Neural-network predictions for possibly hypothetical materials (not first-principles results).

ML-r²SCAN run on MgLa on a BeTe (001) substrate finished: interface energy per unit area = -1.4 J m⁻²
ML-r²SCAN run on PdSi on F-terminated diamond(110) finished: interface energy per unit area = -3.5 J m⁻²
ML-r²SCAN run on Co on an O-terminated diamond (110) substrate finished: interface energy per unit area = 2.2 J m⁻²
ML-r²SCAN run on Lu on a GaP (001) substrate finished: interface energy per unit area = -3.1 J m⁻²
ML-r²SCAN run on ScCu on a Si (001) substrate, with segregated Ga finished: interface energy per unit area = -0.5 J m⁻²
ML-r²SCAN run on Ga on a GaP (110) substrate finished: interface energy per unit area = 0.7 J m⁻²
ML-r²SCAN run on Ni4B3 on c-BN(001) finished: interface energy per unit area = 4.0 J m⁻²
ML-r²SCAN run on PdSb₂ on a GaN (0001) substrate finished: interface energy per unit area = 1.7 J m⁻²
ML-r²SCAN run on HfMo2 on GaN(10-10) finished: interface energy per unit area = 0.5 J m⁻²
ML-r²SCAN run on MgRh on an AlP (001) substrate finished: interface energy per unit area = 0.3 J m⁻²
ML-r²SCAN run on HfIr₃ on a Ge (111) substrate finished: interface energy per unit area = 0.8 J m⁻²
ML-r²SCAN run on Nb3Os on SiGe(110) finished: interface energy per unit area = 0.5 J m⁻²
ML-r²SCAN run on TiAl on an AlGaSb₂ (110) substrate finished: interface energy per unit area = 0.8 J m⁻²
ML-r²SCAN run on Ti₃Pt₅ on an O-terminated diamond (111) substrate finished: interface energy per unit area = -4.5 J m⁻²
ML-r²SCAN run on ScSe on a β-Ga₂O₃ (001) substrate finished: interface energy per unit area = -3.0 J m⁻²
ML-r²SCAN run on Pd₂Ga on a 4H-SiC (0001̄) substrate finished: interface energy per unit area = 1.5 J m⁻²